{"formula": "Lu2ScBi4", "sg": "I4/mmm", "xc": "ML-DFT-r2SCAN", "electron-phonon resistivity at 300 K [uOhm cm]": 33}
{"formula": "SrAgAl₆", "sg": "No. 1", "xc": "ML-DFT-PBEsol", "electron-phonon resistivity at 300 K [uOhm cm]": 21}
{"formula": "TiNiIr", "sg": "No. 194", "xc": "ML-DFT-r2SCAN", "electron-phonon resistivity at 300 K [uOhm cm]": 27}
{"formula": "Mo5GeNb2", "sg": "I4/mcm", "xc": "ML-DFT-r2SCAN", "electron-phonon resistivity at 300 K [uOhm cm]": 31}
{"formula": "SnTi₂V₉", "sg": "No. 166", "xc": "ML-DFT-r2SCAN", "electron-phonon resistivity at 300 K [uOhm cm]": 189}
{"formula": "Mg₂Re₄Si₅", "sg": "No. 72", "xc": "ML-DFT-r2SCAN", "electron-phonon resistivity at 300 K [uOhm cm]": 120}
{"formula": "Ca₃Ga₂₅Ge₁₈", "sg": "No. 35", "xc": "ML-DFT-r2SCAN", "electron-phonon resistivity at 300 K [uOhm cm]": 101}
{"formula": "Ti2MoC3", "sg": "Immm", "xc": "ML-DFT-r2SCAN", "electron-phonon resistivity at 300 K [uOhm cm]": 33}
{"formula": "NaHg₂Ga₂N₂F", "sg": "No. 139", "xc": "ML-DFT-PBEsol", "electron-phonon resistivity at 300 K [uOhm cm]": 18}
{"formula": "Sc₅ZnGa₃", "sg": "No. 193", "xc": "ML-DFT-PBEsol", "electron-phonon resistivity at 300 K [uOhm cm]": 104}
{"formula": "Sc3AlC", "sg": "Pm-3m", "xc": "ML-PBEsol + SOC", "electron-phonon resistivity at 300 K [uOhm cm]": 50}
{"formula": "Dy₆Co₂In", "sg": "No. 71", "xc": "ML-DFT-r2SCAN", "electron-phonon resistivity at 300 K [uOhm cm]": 152}